Calculated results with some random noise added

Within approximate HSE, the nitrogen–hydrogen complex (N$_\text{O}$–H$_\text{i}$) in hexagonal La$_2$O$_3$ is found to have a complex binding energy (n-type limit, E$_F$ = E$_c$, positive means attraction) of -0.06 eV.

The boron–lithium complex (B$_\text{Al}$–Li$_\text{Al}$) in AlN was studied in approximate HSE (remark: the host may rearrange around B_Al–Li_Al(+1)), where its complex binding energy (B$_\text{Al}^{+1}$ + Li$_\text{Al}^{0}$ -> (B$_\text{Al}$-Li$_\text{Al}$)$^{+1}$, positive means attraction) equals 0.5 eV.

Within approximate HSE, the lanthanum–vacancy complex (La$_\text{Hf}$–V$_\text{O}$) in ferroelectric orthorhombic HfO$_2$ is found to have a complex binding energy (La$_\text{Hf}^{-1}$ + V$_\text{O}^{+2}$ -> (La$_\text{Hf}$-V$_\text{O}$)$^{+1}$, positive means attraction) of 0.59 eV.

The magnesium–oxygen complex (Mg$_\text{B}$–O$_\text{N}$) in h-BN (#194) was studied in approximate HSE, where its complex binding energy (Mg$_\text{B}^{-1}$ + O$_\text{N}^{+1}$ -> (Mg$_\text{B}$-O$_\text{N}$)$^{0}$, positive means attraction) equals 3.33 eV.

Within approximate HSE, the hydrogen–oxygen complex (H$_\text{i}$–O$_\text{i}$) in c-In$_2$O$_3$ is found to have a complex binding energy (H$_\text{i}^{+1}$ + O$_\text{i}^{-2}$ -> (H$_\text{i}$-O$_\text{i}$)$^{-1}$, positive means attraction) of 1.17 eV.

The carbon–fluorine complex (C$_\text{i}$–F$_\text{i}$) in 4H-SiC was studied in approximate HSE, where its complex binding energy (C$_\text{i}^{-1}$ + F$_\text{i}^{-1}$ -> (C$_\text{i}$-F$_\text{i}$)$^{-2}$, positive means attraction) equals 0.65 eV.

Within approximate HSE, the lithium–lithium complex (Li$_\text{Ga}$–Li$_\text{i}$) in GaN is found to have a complex binding energy (Li$_\text{Ga}^{0}$ + Li$_\text{i}^{+1}$ -> (Li$_\text{Ga}$-Li$_\text{i}$)$^{+1}$, positive means attraction) of 1.12 eV.

The carbon–zirconium complex (C$_\text{O}$–Zr$_\text{Al}$) in α-Al$_2$O$_3$ (#167) was studied in approximate HSE (remark: C_O–Zr_Al(+7) has rearranged away from the named sites; C_O–Zr_Al(+7) may not be converged; the host may rearrange around C_O–Zr_Al(+7); C_O(+6) may not be converged), where its complex binding energy (C$_\text{O}^{+6}$ + Zr$_\text{Al}^{+1}$ -> (C$_\text{O}$-Zr$_\text{Al}$)$^{+7}$, positive means attraction) equals -3.02 eV.

Within approximate HSE, the hydrogen–hydrogen complex (H$_\text{i}$–H$_\text{i}$) in monoclinic HfZrO$_4$ (#7) (ordered alloy structure) is found to have a complex binding energy (H$_\text{i}^{+1}$ + H$_\text{i}^{+1}$ -> (H$_\text{i}$-H$_\text{i}$)$^{+2}$, positive means attraction) of 0.1 eV.

Within approximate HSE, the aluminum–sodium complex (Al$_\text{Si}$–Na$_\text{i}$) in α-quartz SiO$_2$ is found to have a complex binding energy (neutral defects, positive means attraction) of 7.32 eV.

Within approximate HSE, the tin–vacancy complex (Sn$_\text{In}$–V$_\text{O}$) in monoclinic InGaZnO$_4$ (#10) (ordered alloy structure) is found to have a complex binding energy (neutral defects, positive means attraction) of 0.13 eV.

Within approximate HSE, the chlorine–hydrogen complex (Cl$_\text{S}$–H$_\text{i}$) in cubic ZnS is found to have a complex binding energy (neutral defects, positive means attraction) of 2.33 eV.

Within approximate HSE, the nitrogen–carbon complex (N$_\text{C}$–C$_\text{i}$) in cubic C (#227) is found to have a complex binding energy (neutral defects, positive means attraction) of 5.36 eV.

The oxygen–silicon complex (O$_\text{As}$–Si$_\text{Ga}$) in GaAs was studied in approximate HSE, where its complex binding energy (neutral defects, positive means attraction) equals 1.1 eV.

Within approximate HSE, Y on Ti's site next to a vacancy of O in anatase TiO2 (I41/amd) is found to have a complex binding energy (Y$_\text{Ti}^{0}$ + V$_\text{O}^{+2}$ -> (Y$_\text{Ti}$-V$_\text{O}$)$^{+2}$, positive means attraction) of 0.35 eV.

The chlorine–tin complex (Cl$_\text{O}$–Sn$_\text{Ga}$) in β-Ga$_2$O$_3$ (#12) was studied in approximate HSE, where its complex binding energy (neutral defects, positive means attraction) equals -1.02 eV.